Calculated results with some random noise added

Li at a Mg site in rock-salt MgO was studied in approximate HSE06, where its transition level above valence band (+1/0) equals -0.23 eV.
Within approximate HSE06, Ca on Al's site next to Ge on Al's site in wurtzite AlN is found to have a E(0/-2) − E_VBM of 5.32 eV.
Within approximate HSE06, C substituting for Al next to the Ti_Al substitutional defect in corundum (Al2O3) (remark: C_Al–Ti_Al(0) has rearranged away from the named sites; C_Al–Ti_Al(-1) has rearranged away from the named sites) is found to have a transition level for 0/-1 relative to the VBM of 5.4 eV.
An empty Si lattice site and P occupying one Si site side by side in SiGe, ordered as zinc blende (the real alloy is random) was studied in approximate HSE06 (remark: P_Si–v_Si(-2) can rearrange into a lower defect; P_Si–v_Si(-3) can rearrange into a lower defect; P_Si–v_Si can rearrange into a lower defect), where its -2/-3 thermodynamic level (from VBM) equals 1.62 eV.
Within approximate HSE06, a H atom at an interstitial site beside a H atom at an interstitial site in 3C-SiC is found to have a +2/0 level, VBM-referenced of 1.21 eV.
A N_O substitution in anatase (TiO2) was studied in approximate HSE06 (remark: the host may rearrange around N_O(+7); N_O(+7) may not be converged), where its +7/+5 level, VBM-referenced equals 1.23 eV.
Within approximate HSE06, calcium replacing a hafnium atom paired with a tungsten atom occupying a hafnium site in monoclinic HfO2 (remark: the host may rearrange around Ca_Hf–W_Hf(+3); the host may rearrange around Ca_Hf–W_Hf(+2)) is found to have a +3/+2 thermodynamic level (from VBM) of 0.01 eV.
Aluminum at a boron site next to substitutional boron on the nitrogen sublattice in bulk hexagonal BN was studied in approximate HSE06 (remark: Al_B–B_N(+3) may not be converged), where its thermodynamic charge transition level (+3/+2) from the valence band equals 0.34 eV.
O occupying one N site with interstitial H as its nearest neighbour in sinoite (Si2N2O) was studied in approximate HSE06 (remark: O_N–H_i(+2) is lower with its parts further apart), where its transition level above valence band (+2/0) equals 1.88 eV.
Within approximate HSE06, Ga on Hf's site next to Sc on Hf's site in Hf0.5Zr0.5O2 in hafnia's polar orthorhombic form, with Hf and Zr in alternate (001) planes (remark: the host may rearrange around Ga_Hf–Sc_Hf(0)) is found to have a location of ε(0/-2) above the valence band edge of 1.15 eV.
An extra O atom between lattice sites immediately neighbouring Hf at a site normally held by Ga in β-Ga2O3 [C2/m] was studied in approximate HSE06, where its E(+2/+1) − E_VBM equals 1.09 eV.
Within approximate HSE06, a single W atom replacing In paired with a single Sn atom replacing In at nearest-neighbour distance in InGaZnO4 [P2/m] (an ordered alloy) is found to have a transition level for +3/+2 relative to the VBM of 2.15 eV.
Within approximate HSE06, Al on Si's site next to B on Si's site in β-Si3N4 is found to have a 0/-1 ionization level above the VBM of 1.68 eV.
A complex of C in place of one O atom and a C atom occupying an O site in bixbyite In2O3 [Ia-3] was studied in approximate HSE06 (remark: C_O–C_O(+6) may not be converged; a level of C_O–C_O may be missing), where its ε(+6/+4) above the valence band maximum equals 0.42 eV.
Within approximate HSE06, one Si atom in place of a host Ga atom paired with C substituting for Ga at nearest-neighbour distance in wurtzite GaN (remark: at or just beyond a band edge in HSE06) is found to have a location of ε(+1/0) above the valence band edge of 3.02 eV.